Surrogate-model predictions

Compound & Case & Functional & Pair binding energy (Zr_In(+1) + C_i(+2) → Zr_In–C_i(+3)) [eV] \\
\hline
bixbyite In2O3 & nearest-neighbour pair of an interstitial C atom and one Zr atom in place of a host In atom & estimated HSE06 & -0.5 \\